Estimates for ideal, clean interfaces

NdPO₄ (001)/Ca₄Bi₂O (001) interface by ML-r2SCAN+rVV10 → ideal work of separation 0.9 J m⁻²